Estimated by a model fitted to DFT

Calculations on N substituting for O adjacent to an extra Cr atom between lattice sites in monoclinic HfO2 with ML-estimated HSE06 yield an association energy for N_O(-1) + Cr_i(-1) → N_O–Cr_i(-2) of -0.06 eV.